Surrogate-model predictions

{"compound": "cubic zinc(II) selenide", "system": "F-In pair (F(Se)–In(Zn))", "method": "ML-estimated DFT-HSE06", "complex binding energy for neutral pair from neutral constituents (> 0 is attractive) [eV]": 1.43}
{"compound": "silicon-I", "system": "C-Sc pair (C(Si)–Sc(Si))", "method": "ML-DFT-HSE06", "complex binding energy for C(Si)⁰ + Sc(Si)⁻ ⇌ (C(Si)-Sc(Si))⁻ (> 0 is attractive) [eV]": 0.87}
{"compound": "monoclinic HfO2", "space_group": "P21/c", "system": "N on O's site next to interstitial vanadium (V, which isn't a vacancy)", "method": "ML-DFT-HSE06", "complex binding energy for N(O)⁻ + vanadium(i)⁻ ⇌ (N(O)-vanadium(i))²⁻ (> 0 is attractive) [eV]": 0.05}
{"compound": "wurtzite gallium(III) nitride", "space_group": "P6_3mc", "system": "F-Ni pair (F(i)–Ni(i))", "method": "ML-predicted DFT-HSE06", "remark": "shallow levels aren't counted", "(+/0) charge transition level above the VBM [eV]": 1.3}
{"compound": "carbon", "space_group": "Fd-3m", "system": "Te-Na pair (Te(C)–Na(i))", "method": "ML-DFT-HSE06", "complex binding energy for Fermi energy at mid-gap (> 0 is attractive) [eV]": -0.26}
{"compound": "fluorite cerium dioxide", "system": "Cl-vacancy pair (Cl(O)–V(O))", "method": "ML-estimated DFT-HSE06", "remark": "shallow levels aren't counted", "(5+/3+) charge transition level above the VBM [eV]": 0.37}
{"compound": "germania", "space_group": "P3_121", "system": "O-vacancy-assisted migration of O-site I, α-quartz, q=+3", "method": "ML-DFT-HSE06", "migration barrier [eV]": 2.95}
{"compound": "3C-silicon carbide", "space_group": "F-43m", "system": "Cl-Ru pair (Cl(Si)–Ru(Si))", "method": "ML-predicted DFT-HSE06", "complex binding energy for Cl(Si)⁺ + Ru(Si)⁰ ⇌ (Cl(Si)-Ru(Si))⁺ (> 0 is attractive) [eV]": 0.73}
{"compound": "lithium tantalate", "space_group": "R3c", "system": "migration of the Al interstitial, rhombohedral, q=+1", "method": "estimated DFT-r2SCAN", "migration barrier [eV]": 1.52}
{"compound": "wurtzite zinc(II) oxide", "space_group": "P6_3mc", "system": "Cu-Zr pair (Cu(Zn)–Zr(Zn))", "method": "ML-estimated DFT-HSE06", "complex binding energy for Fermi energy at the conduction band edge (> 0 is attractive) [eV]": 0.83}
{"compound": "monoclinic gallium(III) oxide", "system": "Si-N pair (Si(Ga)–N(i))", "method": "surrogate DFT-HSE06", "complex binding energy for neutral pair from neutral constituents (> 0 is attractive) [eV]": 1.99}
{"compound": "zinc-blende InP", "space_group": "F-43m", "system": "La on In's site next to N on P's site", "method": "ML-estimated DFT-HSE06", "complex binding energy for neutral pair from neutral constituents (> 0 is attractive) [eV]": 0.47}
{"compound": "bixbyite indium(III) oxide", "system": "Li-O pair (Li(In)–O(i))", "method": "estimated DFT-HSE06", "remark": "shallow levels aren't counted", "(+/0) charge transition level above the VBM [eV]": 0.75}
{"compound": "rutile TiO2", "space_group": "P42/mnm", "system": "Si on Ti's site next to Zr on Ti's site", "method": "estimated DFT-HSE06", "complex binding energy for Si(Ti)⁰ + Zr(Ti)⁰ ⇌ (Si(Ti)-Zr(Ti))⁰ (> 0 is attractive) [eV]": -0.03}
{"compound": "wurtzite AlN", "space_group": "P63mc", "system": "In on Al's site next to P on N's site", "method": "ML-predicted DFT-HSE06", "remark": "shallow levels aren't counted", "(+/0) charge transition level above the VBM [eV]": 1.03}
{"compound": "gold", "space_group": "Fm-3m", "system": "Au-vacancy-assisted migration of Au-site Nb, fcc", "method": "ML-estimated DFT-r2SCAN", "migration barrier [eV]": 0.88}